# Neural-network predictions for known or invented materials (not simulated directly)

- V2O3(SeO3)2 in P21/c, W on O's site, in the growth that favours it most: ML-r2SCAN+rVV10 with HSE06 band edges (remark: further charges may be stable) defect formation energy E^f for a mid-gap Fermi level 4.47 eV
- InAs0.25P0.75/In0.4375Ga0.5625Sb interface (substrate: CdSe0.5Te0.5(001)): ML-HSE06 + SOC (remark: this method failed a lab check) valence-band offset (InAs0.25P0.75 minus In0.4375Ga0.5625Sb) -0.64 eV
- La2PdSnSi4 in Amm2, orthorhombic: ML-r2SCAN meta-GGA predicted band gap Eg 0.00 eV
- Zr2NbZn in I-4, tetragonal: ML-r2SCAN meta-GGA shear elastic modulus 29.8 GPa
- CuGePS in R3m, rhombohedral, vanadium at the germanium position: ML-r2SCAN with HSE06 band edges (remark: further charges may be stable) donor level (+/0) above Ev 0.08 eV
- ZnO(10-10) covered by ZrSi2: ML-r2SCAN with HSE06 band edges (remark: this method failed a lab check) n-type Schottky barrier -0.27 eV
- Ca2LaAgF8 in P4/mmm, tetragonal, sulfur at the fluorine position (SF): ML-HSE06 hybrid DFT (remark: further charges may be stable) donor level (+/0) above Ev 1.48 eV
- amorphous Sr76Pd24 oxynitride with 9% N: ML-r2SCAN with HSE06's shift (remark: a learned potential made the glass; this method failed a lab check) predicted optical gap E_opt from Tauc extrapolation 3.03 eV